Approximate values: calculated results with some random noise added.

We consider a C_La center in hexagonal La₂O₃ (remark: C_La(-5) may not be converged; C_La can rearrange into a lower defect; the host may rearrange around C_La(-5); the host may rearrange around C_La(-4)), for which the approximate r²SCAN (4-/5-) transition level above the valence band is about 3.51 eV.
[approximate HSE06] The Eb (Fermi level in the middle of the gap, positive = bound) for Si on Hf's site next to interstitial O in HfO2 (Pca21) is 1.3 eV.
For Si_C–Fᵢ in 4H-SiC, the approximate r²SCAN Eb ((Si_C–Fᵢ)⁺ formed from Si_C⁰ + Fᵢ⁺, positive = bound) is about 1.62 eV.
If you need the W_sep for a film of TaB₂(101̄2) on CuRhO₂(011̄2) (remark: this method failed a lab check: work of separation), approximate r²SCAN+rVV10 gives 3.94 J/m2.
Estimated bulk-to-interface segregation energy ΔE_seg (GaN bulk reference) for Sc substituting for Al or Ga at the Al₀.₂₅Ga₀.₇₅N/GaN(0001) interface (incorporated dose: 2.85x10^14 at/cm2) (approximate r²SCAN): 0.0 eV.
Estimated Eb ((F_O–V_O)⁰ formed from F_O⁰ + V_O⁰, positive = bound) for F_O–V_O in wurtzite BeO (approximate r²SCAN): 0.96 eV.
Based on approximate r²SCAN, the upper-bound migration barrier for 3D percolation for Feᵢ migration in orthorhombic YF₃ (triply positive, unpaired electrons: 5) is estimated at about 2.5 eV.
Checked the approximate HSE06 Eb (neutral pair from neutral constituents, positive = bound) for Cl_O–F_O in monoclinic ZrO₂ (#14) and got about 0.31 eV.
